Machine-learning estimates, not calculations

Q: What does ML-r2SCAN+rVV10 give for the orthorhombic Ni$_3$B(001)/orthorhombic MoP$_2$(010) interface?
A: The work of separation W$_{sep}$ is 4.19 J/m2.

Q: What does ML-r2SCAN+rVV10 give for C2/m NbSb2(20-1) on Fd-3m YPt2(110)?
A: The work of separation W$_{sep}$ is 2.41 J/m2.

Task: estimate the ML-r2SCAN+rVV10 result for the hexagonal SrPd$_5$(11$\bar{2}$1)/L12 VIr$_3$(111) interface.
Answer: work of separation W$_{sep}$ 3.66 J/m2

Q: What does ML-r2SCAN+rVV10 give for CoAl(110) bonded to CrB-structured VB(111) (remark: this method has passed no lab check, and failed one on pairs that react)?
A: The work of separation W$_{sep}$ is 4.55 J/m2.

Q: What does ML-r2SCAN+rVV10 give for the rhombohedral RbTbSe$_2$(10$\bar{1}$4)/trigonal BaMg$_2$Sb$_2$(0001) interface?
A: The work of separation W$_{sep}$ is 0.66 J/m2.

Task: estimate the ML-r2SCAN+rVV10 result for the tetragonal Fe$_2$B(211)/C15 YPt$_2$(100) interface.
Answer: work of separation W$_{sep}$ 3.16 J/m2

Task: estimate the ML-r2SCAN+rVV10 result for the rhombohedral LaCuO$_3$(11$\bar{2}$0)/cubic CuBr(110) interface (remark: this method failed a lab check: work of separation).
Answer: work of separation W$_{sep}$ 0.94 J/m2

Task: estimate the ML-r2SCAN+rVV10 result for Re(0001) bonded to delafossite-structured PtCoO$_2$(01$\bar{1}$2) (remark: this method has passed no lab check, and failed one on pairs that react).
Answer: work of separation W$_{sep}$ 3.13 J/m2

Task: estimate the ML-r2SCAN+rVV10 result for the hexagonal MnSb(10$\bar{1}$0)/cubic MgAl$_2$O$_4$(110) interface (remark: this method failed a lab check: work of separation).
Answer: work of separation W$_{sep}$ 1.06 J/m2

Task: estimate the ML-r2SCAN+rVV10 result for Co(0001) bonded to matlockite-structured BiOCl(001) (remark: this method failed a lab check: a work of adhesion's change between two substrates).
Answer: work of separation W$_{sep}$ 0.47 J/m2

Q: What does ML-r2SCAN+rVV10 give for R-3m KBiS2(11-20) on R-3 BaSnF6(01-12)?
A: The work of separation W$_{sep}$ is 0.46 J/m2.

Q: What does ML-r2SCAN+rVV10 give for the cubic SnTe(110)/perovskite PrScO$_3$(100) interface?
A: The work of separation W$_{sep}$ is 0.65 J/m2.

Task: estimate the ML-r2SCAN+rVV10 result for the orthorhombic Zr$_3$AlN(021)/cubic Mo$_3$Si(100) interface.
Answer: work of separation W$_{sep}$ 3.97 J/m2

Q: What does ML-r2SCAN+rVV10 give for the fcc Cu(100)/cubic Fe$_4$N(111) interface?
A: The work of separation W$_{sep}$ is 3.47 J/m2.

Q: What does ML-r2SCAN+rVV10 give for the cubic LaNi$_2$(100)/hcp Tl(10$\bar{1}$0) interface?
A: The work of separation W$_{sep}$ is 1.75 J/m2.

Q: What does ML-r2SCAN+rVV10 give for the cubic Ag$_2$O(110)/trigonal CdAs$_2$O$_6$(10$\bar{1}$1) interface?
A: The work of separation W$_{sep}$ is 1.19 J/m2.

Task: estimate the ML-r2SCAN+rVV10 result for the bcc Ta(100)/fluorite-type PrH$_2$(110) interface.
Answer: work of separation W$_{sep}$ 2.31 J/m2

Task: estimate the ML-r2SCAN+rVV10 result for Pm-3m YPt3(110) on Fd-3m MgAl2O4(100) (remark: this method failed a lab check: work of separation).
Answer: work of separation W$_{sep}$ 2.3 J/m2

Q: What does ML-r2SCAN+rVV10 give for Ia-3 Dy2O3(110) on Pm-3m K3AuO(110)?
A: The work of separation W$_{sep}$ is 0.92 J/m2.

Q: What does ML-r2SCAN+rVV10 give for Cmcm InI(010)/P6_3/mmc BaNiO3(11-20)?
A: The work of separation W$_{sep}$ is 0.76 J/m2.

Task: estimate the ML-r2SCAN+rVV10 result for R-3c LaCuO3(01-12) on Pm-3m ScPt(110).
Answer: work of separation W$_{sep}$ 5.78 J/m2

Task: estimate the ML-r2SCAN+rVV10 result for the orthorhombic LiC(011)/cubic C(100) interface.
Answer: work of separation W$_{sep}$ 1.47 J/m2

Task: estimate the ML-r2SCAN+rVV10 result for Fm-3m CoSi2(110) on Fd-3m LaPt2(110).
Answer: work of separation W$_{sep}$ 3.19 J/m2

Q: What does ML-r2SCAN+rVV10 give for the rhombohedral LiPb(01$\bar{1}$2)/cubic V$_3$Ge(100) interface?
A: The work of separation W$_{sep}$ is 1.95 J/m2.